Machine-learning estimates, not calculations

Within ML-r²SCAN+rVV10, P4/mmm CoPt(100) on Pnnm Pd2B(010) is found to have a work of separation of 3.77 J/m². Within ML-r²SCAN+rVV10, an IrO2(100)/AgInO2(01-12) junction (remark: this method failed a lab check: work of separation) is found to have a work of separation of 2.19 J/m². a NdMg2(110)/NiMnSb(110) junction was studied in ML-r²SCAN+rVV10, where its work of separation equals 2.29 J/m². Within ML-r²SCAN+rVV10, Pnma MoO3(100) on C2/m AlNbO4(20-1) is found to have a work of separation of 0.33 J/m². Within ML-r²SCAN+rVV10, a Si(111)/NaErS2(0001) junction is found to have a work of separation of 0.8 J/m². a Ti2GaC(0001)/K2Se3(010) junction was studied in ML-r²SCAN+rVV10 (remark: this method failed a lab check: work of separation), where its work of separation equals 3.55 J/m². Within ML-r²SCAN+rVV10, an YbHg(110)/MgTiO3(10-14) junction (remark: this method failed a lab check: work of separation) is found to have a work of separation of 1.56 J/m². a NbAs(001)/HfC(100) junction was studied in ML-r²SCAN+rVV10, where its work of separation equals 3.01 J/m².